Approximate values from a learned model for known or invented materials.

* InNiSm in P-62m: ML-r²SCAN incompressibility 89 GPa
* C10Ta8TiV in P21: ML-r²SCAN modulus of rigidity (G) 225 GPa